These calculated values have been blurred a little, so none is exact

## monoclinic HfO2 (P21/c), complex of substitutional Mg on the Hf sublattice and S at an O site
approximate HSE06 results
binding energy (attraction positive) for Mg_Hf(-2) + S_O(0) → Mg_Hf–S_O(-2): 1.21 eV

## 4H-SiC, extra, interstitial N atom beside a C atom at an interstitial site
approximate HSE06 results
remark: N_i can rearrange into a lower defect
charge-conserving binding energy for C_i(0) + N_i(-1) → C_i–N_i(-1): 2.52 eV

## Hf0.5Zr0.5O2 in hafnia's polar orthorhombic form, with Hf and Zr in alternate (001) planes, Ti on the Hf sublattice directly beside the La_Zr substitutional defect
approximate HSE06 results
reaction energy gain for La_Zr(0) + Ti_Hf(0) → La_Zr–Ti_Hf(0): 0.39 eV